Estimates, from a fitted model

For each compound: ML-estimated elastic constant C12 [GPa]; ML-estimated formation energy [eV/at.]; ML-estimated Debye temperature [K]; ML-estimated total thermal conductivity [W m⁻¹ K⁻¹]
BaGe3Br14, 6.8 -1.03 125 0.46
Na0.6Rb1.4O, 11.6 -1.26 212 1.2
LiZr2NbP4O17, 34.4 -2.88 470 3.0
Ce3Ni4Ga4, 59 -0.61 264 7.8
Zn0.98Ti0.02O2H2, 45.6 -1.38 349 5.6
cubic Na0.9Rb0.1 (space group Im-3m, no. 229), 5.0 0.00 138 64
Mn3Ga2(GeO4)3, 116 -2.12 539 3.9
V0.31Cr0.69, 158 -0.01 541 43
Zn2Sn, 41.9 -0.01 250 51
cubic Mn2.2842Zn0.1458Fe0.47Ca0.12Al1.98Si3O12 (space group Ia-3d, no. 230), 111 -2.92 725 4.4
HfN0.235O0.705, 132 -2.55 366 16
CdCu, 93 -0.04 231 170
K3PrRe3PO16, 28.1 -2.25 270 1.4
YbPtNi, 94 -0.75 231 17
Sc0.99In0.01F3, 18.7 -4.23 467 9
tetragonal LaCo2B2N (space group I4/mmm, no. 139), 137 -0.72 498 22